Zr25Ag3Au2 (space group No. 8); ML-r²SCAN; predicted band gap: 0.00 eV
crystalline SnNbO2 gate electrode on amorphous ZrO2, with 4.5 interfacial O atoms per nm²; ML-r²SCAN (remark: a learned potential made the glass); unrelaxed Wad: 3.87 J/m²
Hf3Zr2Co2(111) surface (space group No. 123); ML-r²SCAN; r2SCAN-calculated hydrogen adsorption energy ΔE_H: -1.15 eV
junction between β-(AlxGa1−x)2O3 (x = 0.375) and β-(AlxGa1−x)2O3 (x = 0.75), (−201) orientation, at the in-plane lattice constant of β-Al0.5In0.25Ga1.25O3; an ML model of a dielectric-dependent hybrid + spin-orbit coupling (remark: this method failed a lab check); valence-band offset (β-Al0.75Ga1.25O3 minus β-Al1.5Ga0.5O3): 0.26 eV